Approximate values from a learned model for materials that may not exist (not first-principles results):

orthorhombic Sr2GeO4 (space group Cmc2_1); ML-r2SCAN0 (remark: without LO-TO splitting); maximum zone-center phonon frequency (no LO-TO splitting) 757 cm⁻¹
monoclinic YTeO4 (space group P2/c); ML-r2SCAN+U; electron effective mass 1.49 mₑ
ErGa2 contact on BP(110); ML-r2SCAN with HSE06 band edges (remark: this method failed a lab check; 4f levels left out); ΦBn 1.39 eV
orthorhombic Ba6IrCu2 intermetallic (space group Pnnm); ML-r2SCAN; plasma frequency 1.70 eV
tetragonal Ag2YFeS4 (silver yttrium iron sulfide) (space group I-4), S antisite on the Y site, in the growth limit that most favours this defect; ML-r2SCAN with HSE06 band edges (remark: further charges may be stable); formation energy with the Fermi level at midgap 1.52 eV
CoNb on amorphous HfO2; ML-r2SCAN (remark: a learned potential made the glass); W_sep (unrelaxed) 2.90 J m⁻²
trigonal RbSc2PS2 (space group P-3m1); ML-r2SCAN+rVV10; hole mass 0.49 mₑ
hexagonal ZnO (zinc oxide) (space group P6_3mc), Fe at the Zn position; ML-HSE06 (remark: further charges may be stable); (0/+) level relative to the valence band maximum 1.94 eV
(1-21)-oriented triclinic RbLu(SeO4)2 surface (space group P-1); an ML model of the study of adsorption in HSE06+D4 (starting from r2SCAN's structures); H2O adsorption energy (HSE06+D4) -1.18 eV
rhombohedral La3Hf5Sb3Mo4O34 (space group R-3c); ML-r2SCAN+rVV10 (remark: without LO-TO splitting); maximum zone-center phonon frequency (no LO-TO splitting) 943 cm⁻¹
BaCa3 (space group P-6m2); ML-r2SCAN; plasma frequency 1.71 eV
tetragonal In12Fe10Co3Ni2Ge8 (space group I4/mmm); ML-r2SCAN; K0 98 GPa
trigonal In4Al2S9 (indium aluminum sulfide) (space group P-3c1); ML-r2SCAN+rVV10; average lattice thermal conductivity κL at 300 K without isotope scattering (Boltzmann transport equation, r2SCAN) 2.98 W/(m K)
Sc12Ta8SiC14 (space group P-62m); ML-HSE06; estimated VBM–CBM gap 0.00 eV
monoclinic Y2GeSn2 (space group C2/m); ML-r2SCAN; plasma frequency 2.53 eV
CaCuAs4O12 (space group C2/c); ML-r2SCAN; estimated VBM–CBM gap 1.47 eV
Cs10Te4Se (space group I4/m); ML-r2SCAN+rVV10; shear modulus 5.6 GPa
NiAl(110)/CaF2(111) (fluorite structure) interface; ML-r2SCAN+rVV10 (remark: this method failed a lab check); ideal work of separation 0.44 J m⁻²
amorphous Ti0.6Si0.4O2/ML WSe2 gate stack; ML-r2SCAN with hybrid band edges (remark: a learned potential made the glass; this method failed a lab check); CBO (barrier for electrons) 0.18 eV
Hf3GeO8 (space group P1); ML-r2SCAN; orientation-averaged linear expansion coefficient α(300 K) 6.2 ×10⁻⁶ K⁻¹
tetragonal Ba4In2Se2S5 (space group P4/mbm); ML-r2SCAN; average lattice thermal conductivity κL at 300 K without isotope scattering (Boltzmann transport equation, r2SCAN) 1.19 W/(m K)
hexagonal CaGaGe (calcium gallium germanide) (space group P6_3/mmc), (10-12) face; ML-r2SCAN; specific surface energy 0.72 J m⁻²
tetragonal Rb2ScPu3O12 (rubidium scandium plutonium oxide) (space group P4_12_12); ML-GW (G0W0@r2SCAN); estimated VBM–CBM gap 2.00 eV
orthorhombic Cd4OS3 (space group Pmn2_1), H at an interstitial site; ML-r2SCAN with HSE06 band edges (remark: further charges may be stable); (0/+) level relative to the valence band maximum 1.75 eV
tetragonal LiFeSe2 (lithium iron selenide) (space group P-42m); ML-r2SCAN+rVV10 (remark: without LO-TO splitting); maximum zone-center phonon frequency (no LO-TO splitting) 353 cm⁻¹
tetragonal Hf2Cu2Ni4Te3Pd3 (space group P4/mbm); ML-r2SCAN; estimated VBM–CBM gap 0.00 eV
triclinic TbInSiO5 (space group P-1); ML-r2SCAN+rVV10; hole mass 4.0 mₑ
non-crystalline HfO2-SiO2-La2O3 (molar ratio 57.9:36.8:5.3); ML-r2SCAN+rVV10 (remark: a learned potential made the glass); mass per unit volume 6.55 g/cm^3
CuZn(110)/ZrO2(001) (tetragonal zirconia structure) interface; ML-r2SCAN+rVV10 (remark: this method failed a lab check); ideal work of separation 0.77 J m⁻²
TiAl(101)/Si3N4(10−10) (α-silicon nitride structure) interface; ML-r2SCAN+rVV10 with HSE06 band edges; ΦBn 3.47 eV
β-AlIn0.5Ga0.5O3/β-Al1.25In0.5Ga0.25O3 heterojunction (substrate: β-Al0.25Ga1.75O3(010)); an ML model of a dielectric-dependent hybrid + spin-orbit coupling (remark: this method failed a lab check); Ev(first layer) - Ev(second layer) 0.10 eV
non-crystalline Ga2O3-SiO2-La2O3 (molar ratio 56.7:33.3:10); ML-r2SCAN+rVV10 (remark: a learned potential made the glass); Young's modulus E 92 GPa